Surrogate-model predictions

| Compound | Functional | Remark | Work of separation [J/m²] |
|---|---|---|---|
| R-3m GeSb2Te4(0001) on P21/c PrCuS2(001) | estimated r2SCAN+rVV10 | - | 0.3 |
| NiAs(101̄0) [P6₃/mmc]/ScNbO₄(110) [P2/c] interface | estimated r2SCAN+rVV10 | this method failed a lab check: work of separation | 0.61 |
| Ta(110)/Zr-terminated aluminium diboride-structured ZrB₂(0001) interface | estimated r2SCAN+rVV10 | this method has passed no lab check, and failed one on pairs that react | 4.6 |
| P63/mmc Sr(10-10) on I4/mcm Ta2Ni(110) | estimated r2SCAN+rVV10 | - | 2.28 |